A neutral Ga vacancy in Hf5TaPt6Ga4Sb2 (space group C2) (Ga-rich) was studied in ML-r2SCAN, where its formation energy equals 3.36 eV.

Within ML-r2SCAN, a neutral O vacancy in Al2Pt2O7 (space group Fd-3m) (O-rich) is found to have a formation energy of 2.70 eV.